Estimates, from a fitted model

ML-estimated highest phonon frequency [cm-1]:
AgNO₄: 1500
Rb₂TeH₂Br₄O₂: 1600
CsAlP2: 520
Zn(TlTe₂)₂: 180
LiPbNO: 920
Na₀.₃Li₀.₇F: 380
EuPt₂Si₁.₀₄Al₀.₉₆: 380
SrMnSiS₄: 540
InGaSn₀.₉₅Ge₀.₀₅O₅: 830
Hf₀.₁₃Zr₀.₈₇SiO₄: 1000
MnH₄Zr₆Cl₂N₂: 1000
Lu₂TiIn (Fm3̄m, #225): 180
Ga₂NiTe₄: 250
Na₃Ge₃AsSe₃S₄: 420
HgBC4O4: 2300
BaTi₃O₇: 910
K₄GaNbS₆ (C2/c, #15): 450
AlAg(PS3)2: 630
GdFe₃(NO₃)₄: 1300
Rb₂SiPBr₉: 460
PbMgO2: 600
NiTe₃Ti: 270
Na₂La₂Mo₂CO₁₂: 1300
BeIn₂Se₄: 470
K₂MgSO₅ (C2/c, #15): 1200
NaTa(GeO₃)₃: 990
InHg₃As₂Cl₃: 290
NaVOF₄: 980
Y0.53Sc0.47MnO3: 710
SF₅.₉₈Cl₀.₀₂: 1100
K₂MgSiSe₄ (Pca2₁, #29): 450
ordered CuTe₀.₅S₁.₅: 370